Machine-learning estimates for possibly hypothetical materials

| Formula | Symmetry | Functional | Predicted band gap [eV] |
|---|---|---|---|
| CsRb2In6 | P4/mmm | ML-DFT-r2SCAN | 0.00 |